Estimates for ideal, clean interfaces

| formula | theory | remark | work of separation [J/m²] |
|---|---|---|---|
| B1 NdTe(100) grown on trigonal TiS2(0001) | ML-estimated r²SCAN+rVV10 | this method failed a lab check: work of separation | 1.2 |
| hexagonal Mo2GaC(0001) grown on trigonal SnS2(0001) | ML-estimated r²SCAN+rVV10 | this method failed a lab check: work of separation | 3 |
| Fm-3m CaSe(100) on R-3m KSmS2(0001) | ML-estimated r²SCAN+rVV10 | - | 0.2 |
| cubic PbSe(111) grown on cubic GaSb(111)A | ML-estimated r²SCAN+rVV10 | - | 0.7 |
| rhombohedral Ti5Al2C3(0001) grown on B1 TbTe(100) | ML-estimated r²SCAN+rVV10 | - | 2.1 |
| hexagonal Be(0001) grown on tetragonal PbTiO3(100) | ML-estimated r²SCAN+rVV10 | this method failed a lab check: work of separation | 1.3 |
| body-centered cubic Nb(110) grown on tetragonal Ca2ZnN2(110) | ML-estimated r²SCAN+rVV10 | this method failed a lab check: work of separation | 2.6 |
| orthorhombic Ag3Sn(100) grown on hexagonal InGaO3(0001) | ML-estimated r²SCAN+rVV10 | this method failed a lab check: work of separation | 0.7 |
| Pbam Y4C5(010) on R-3m BaGeF6(11-20) | ML-estimated r²SCAN+rVV10 | this method failed a lab check: work of separation | 0.9 |
| cubic TaC(100) grown on cubic LuPd(100) | ML-estimated r²SCAN+rVV10 | - | 2.8 |
| cubic LaRh2(111) grown on α-Ti3SiC2(0001) | ML-estimated r²SCAN+rVV10 | - | 3.9 |
| hexagonal Zr(0001) grown on trigonal Ti3O(0001) | ML-estimated r²SCAN+rVV10 | - | 3.9 |
| Cmcm V2B3(010) on Pnnm FeSe2(101) | ML-estimated r²SCAN+rVV10 | this method failed a lab check: work of separation | 2.8 |
| monoclinic Pt5Se4(001) grown on hexagonal ZrB2(10-11) | ML-estimated r²SCAN+rVV10 | - | 2.4 |
| hexagonal Sr(0001) grown on rhombohedral YOF(0001) | ML-estimated r²SCAN+rVV10 | this method failed a lab check: work of separation | 0.5 |
| benitoite-type BaTiSi3O9(0001) grown on cubic ThO2(111) | ML-estimated r²SCAN+rVV10 | - | 1.2 |
| B2 TmTl(111) grown on cubic LuMg(100) | ML-estimated r²SCAN+rVV10 | - | 2.2 |
| P-6m2 WC(10-10) on R-3m LiCoO2(0001) | ML-estimated r²SCAN+rVV10 | this method failed a lab check: work of separation | 1.1 |
| R-3m RbSmSe2(10-11) on Fm-3m LiBr(100) | ML-estimated r²SCAN+rVV10 | - | 0.2 |
| tetragonal MnPd(101) grown on cubic TiN(100) | ML-estimated r²SCAN+rVV10 | - | 1.8 |
| RuAl(110) on KMgF3(110) | ML-estimated r²SCAN+rVV10 | this method failed a lab check: a work of adhesion's change between two substrates | 0.6 |
| Mn5Si3-type Ti5Si3(10-10) grown on polar orthorhombic ZrO2(110) | ML-estimated r²SCAN+rVV10 | this method failed a lab check: work of separation | 3.1 |
| cubic ZrRh3(100) grown on orthorhombic ZrPtGe(101) | ML-estimated r²SCAN+rVV10 | - | 4.4 |
| P42/mnm MgSb2O6(001) on Fm-3m CaF2(111) | ML-estimated r²SCAN+rVV10 | - | 1 |
| rhombohedral Ni3Se2(10-11) grown on lorándite TlAsS2(001) | ML-estimated r²SCAN+rVV10 | this method failed a lab check: work of separation | 0.5 |
| P-6m2 MoP(0001) on C2/m TaSb2(20-1) | ML-estimated r²SCAN+rVV10 | - | 3.5 |
| orthorhombic PtSi(100) grown on orthorhombic Sr3P4(110) | ML-estimated r²SCAN+rVV10 | this method failed a lab check: work of separation | 1.7 |
| monoclinic MoO2(10-1) grown on cubic SrHg(111) | ML-estimated r²SCAN+rVV10 | - | 1.9 |
| tetragonal BaMoO4(101) grown on hexagonal InGaO3(0001) | ML-estimated r²SCAN+rVV10 | - | 0.4 |
| cubic YSe(100) grown on cubic BaZrO3(100) | ML-estimated r²SCAN+rVV10 | this method failed a lab check: work of separation | 1.3 |
| Fm-3m VN(100) on Pnma ZrPtGe(001) | ML-estimated r²SCAN+rVV10 | - | 1.7 |
| Hf(0001) on V-terminated SrVO3(001) | ML-estimated r²SCAN+rVV10 | this method has passed no lab check, and failed one on pairs that react | 3.6 |